Estimates from a network trained on simulations for materials that may not exist (not simulated directly).

compound; theory; remark; tensile modulus [GPa]
amorphous Si64Y20Al16 oxide; ML-r2SCAN+rVV10; a learned potential made the glass; 81
Ge₀.₅₁Te₀.₃S₀.₁₄Sb₀.₀₅ glass; ML-r2SCAN+rVV10; a learned potential made the glass; 34.8
zinc indium tin oxide glass (Zn₀.₇₈In₀.₁₂Sn₀.₁O₁.₁₆); ML-r2SCAN+rVV10; a learned potential made the glass; 100
boron magnesium lanthanum oxynitride glass (B₀.₈₁Mg₀.₁La₀.₀₉O₁.₀₅₅N₀.₂₆₄); ML-r2SCAN+rVV10; a learned potential made the glass; 66
amorphous Hf85Si15 oxynitride with 7% N; ML-r2SCAN+rVV10; a learned potential made the glass; 141
Mo₀.₇₈Fe₀.₁₂N₀.₁ glass; ML-DFT-r2SCAN; "a learned potential made the glass; the modulus is about 15% above a fully relaxed glass's"; 177
Si₀.₄₃C₀.₃₈H₀.₁₄O₀.₀₅ glass (2.481 g/cm3); ML-r2SCAN+rVV10; a learned potential made the glass; 199
Hf₀.₉Zr₀.₀₈Al₀.₀₂Ox glass; ML-r2SCAN+rVV10; a learned potential made the glass; 151
amorphous Zr64Hf16Al12Si8 oxynitride with 28% N; ML-r2SCAN+rVV10; a learned potential made the glass; 148
amorphous Al23Sb36Ga21Se20; ML-r2SCAN+rVV10; a learned potential made the glass; 51.9
P₀.₅₆Sb₀.₁₆S₀.₁₆Se₀.₁₂ glass; ML-r2SCAN+rVV10; a learned potential made the glass; 26.1
Se₀.₅₃Sb₀.₂₇S₀.₂ glass; ML-r2SCAN+rVV10; a learned potential made the glass; 18.1
amorphous Si16Cl3S72Te9; ML-r2SCAN+rVV10; a learned potential made the glass; 11.7
amorphous N83O17 at 2.857 g/cm³; ML-r2SCAN+rVV10; a learned potential made the glass; 276
lanthanum hafnium oxynitride glass (La₀.₉₃Hf₀.₀₇O₀.₅₉₉N₀.₆₂₄); ML-r2SCAN+rVV10; a learned potential made the glass; 68
Se₀.₆₈S₀.₁₈As₀.₁Ge₀.₀₄ glass; ML-r2SCAN+rVV10; a learned potential made the glass; 11.8
P₀.₅₂Si₀.₃₁Zr₀.₁₇Ox glass; ML-r2SCAN+rVV10; a learned potential made the glass; 62
Zr₀.₅₃Mg₀.₂₇Al₀.₂ glass; ML-DFT-r2SCAN; "a learned potential made the glass; the modulus is about 15% above a fully relaxed glass's"; 77
hafnium boron oxynitride glass (Hf₀.₈₇B₀.₁₃O₁.₆₀₆N₀.₂₁₉); ML-r2SCAN+rVV10; a learned potential made the glass; 147
Al₀.₅₆B₀.₂₁Si₀.₁₉Sr₀.₀₄Ox glass; ML-r2SCAN+rVV10; a learned potential made the glass; 93
amorphous Y77Bi23 oxide; ML-r2SCAN+rVV10; a learned potential made the glass; 88
amorphous Fe45Si42Ga13 oxide; ML-r2SCAN+rVV10; a learned potential made the glass; 71
Ti₀.₇₂Nb₀.₂₈ glass; ML-DFT-r2SCAN; "a learned potential made the glass; the modulus is about 15% above a fully relaxed glass's"; 86
Te₀.₅Se₀.₃₈Sb₀.₁₂ glass; ML-r2SCAN+rVV10; a learned potential made the glass; 18.3